glassy Hf$_{0.56}$P$_{0.44}$O$_{2.22}$ | ML-r²SCAN (remark: a learned potential made the glass) | static dielectric constant ε$_0$: 10
amorphous Mg71La29 oxide | ML-HSE (remark: a learned potential made the glass) | predicted bandgap energy with band tails included: 4.6 eV
Nb$_8$InSb (#123) | ML-PBEsol + spin-orbit coupling | bulk resistivity at room temperature: 66 μΩ·cm
Sc$_3$Fe$_3$PdPt (#189) | ML-r²SCAN | formation energy: -0.5 eV per atom
amorphous SiO2/HfO2 with an oxide layer of 50% Ac and 50% Sc, at 10.9×10¹⁴ cations/cm² | ML-r²SCAN (remark: a learned potential made the glass; this method failed a lab check; the HfO2 is largely crystalline) | ΔV$_{th}$: -0.41 V
(001) tungstic oxide surface (#19) | ML-r²SCAN | r2SCAN-calculated adsorption energy E$_{ads}$ for OOH: 4.3 eV
Ti$_8$C$_3$BiO$_4$ (#166) | ML-r²SCAN | plasma energy ħω_p: 3.3 eV
Sr$_2$Np$_2$O$_7$ (#11), V$_{\mathrm{O}}$[0] center, oxygen-rich environment | ML-r²SCAN | E$_f$: 4.3 eV
crystalline Ni3Al on amorphous ZrO2 with 7 O/nm² between them | ML-r²SCAN (remark: a learned potential made the glass; this method failed a lab check) | EWF: 4.9 eV
CaCd$_2$As$_2$ (10$\bar{1}$1)/Ge (111) interface | ML-r²SCAN+rVV10 with HSE06 band edges | valence band offset of the film with respect to the substrate: -0.3 eV
Cr in Ta at 400 K | ML-r²SCAN | Gibbs energy of GB segregation: -0.6 eV
La$_2$CoC$_4$ (#72) | ML-r²SCAN | orientation-averaged linear expansion coefficient α(300 K): 8 ppm/K
Y$_2$CuSi (#38) | ML-r²SCAN+rVV10 | predicted bandgap energy: 0.0 eV
Ga$_2$TeS$_4$ (#87), H$_{\mathrm{i}}$ center, at the allowed chemical potentials that minimize its formation energy | ML-r²SCAN+rVV10 with HSE06 band edges (remark: further charges may be stable) | E$_{form}$ (E$_F$ at midgap): 1.6 eV
glassy lanthanum silicon tantalum oxynitride (Si/(La+Si+Ta) = 0.31, Ta/(La+Si+Ta) = 0.14, N/(N+O) = 0.2) | an ML model of a learned potential | specific mass: 5.7 g/cm³
CsK2LiAs2Si2 (Pnma), (001) surface | ML-r²SCAN | VBM depth below vacuum: 2.1 eV
HfSiS (001)/Sr$_2$Ta$_2$O$_7$ (010) Schottky contact | ML-r²SCAN+rVV10 with HSE06 band edges (remark: this method failed a lab check) | n-SBH: 1.4 eV
PbUSiO6·H2O (P21/c), neutral Pb vacancy, Pb-rich | ML-r²SCAN | E$_f$: 5.7 eV
Cu3Sb3Si2P2S6 (Cm) | ML-r²SCAN+rVV10 | modulus of rigidity (G): 25 GPa
MgSn(LaO$_3$)$_2$ (#148), Cu$_{\mathrm{Mg}}$ center, at the allowed chemical potentials that minimize its formation energy | ML-r²SCAN with HSE06 band edges (remark: further charges may be stable) | E$_{form}$ (E$_F$ at midgap): 0.4 eV
Yb$_3$Si$_5$ (10$\bar{1}$0)/TaTcSb (100) (F$\bar{4}$3m) Schottky contact | ML-r²SCAN+rVV10 with HSE06 band edges (remark: this method failed a lab check) | n-SBH: 0.5 eV
glassy Al$_{0.54}$Si$_{0.4}$Y$_{0.06}$O$_{1.7}$ | ML-r²SCAN (remark: a learned potential made the glass) | form. energy: -3.1 eV per atom
BaSiN$_2$ (010)/MgB$_7$ (011) interface | ML-r²SCAN+rVV10 with HSE06 band edges | valence band offset of the film with respect to the substrate: 0.0 eV
hexagonal SmSc4Al8Fe7Ge (P-6m2, No. 187) | ML-r²SCAN (remark: 4f levels left out) | predicted bandgap energy: 0.0 eV
(101) Cu$_2$NiBS$_4$ surface (#82) | ML-r²SCAN | work function Φ: 5.7 eV
β-In0.25Ga1.75O3/β-Al1.5In0.5O3 on β-In0.25Ga1.75O3(−201) | an ML model of a dielectric-dependent hybrid + spin-orbit coupling (remark: this method failed a lab check) | valence band offset of the first layer with respect to the second layer: 0.2 eV
V$_{10}$CuSi$_3$Sn$_3$P (#12) | ML-r²SCAN | plasma energy ħω_p: 1.6 eV
ordered Ge$_{0.125}$Si$_{0.875}$C (#160) | ML-r²SCAN | modulus of rigidity (G): 198 GPa
FeCuC (#166) | ML-GGA-PBEsol | bulk resistivity at room temperature: 28 μΩ·cm
AlAs/Zn$_{0.6875}$Mg$_{0.3125}$Se heterojunction on a (001) GaAs substrate | ML-HSE06 + spin-orbit coupling (remark: this method failed a lab check) | valence band offset of the first layer with respect to the second layer: 0.7 eV
(101) Ag$_4$Bi$_2$O$_5$ surface (#52) | ML-r²SCAN | VBM depth below vacuum: 4.9 eV
ordered GaP$_{0.25}$As$_{0.75}$ (#215), Ga hopping between interstitial positions, path: the easiest | ML-r²SCAN+rVV10 on a learned potential's paths | activation barrier for hopping: 0.8 eV